Estimates, from a fitted model

compound | ML-estimated band gap energy [eV]
Ga1.95Cu0.04Se2.96 is 2.1
barium gadolinium tantalate is 4.6
Ag4Mg(SiS3)2 is 2.7
AlZn2AgSe4 is 2.4
GdBe2Al0.5B4.5O11 is 6.9
La2Ga0.33Sb0.99P0.01S5 is 1.9
Dy2Te3O12 is 3.4
CsSnCl0.1Br2.9 is 1.9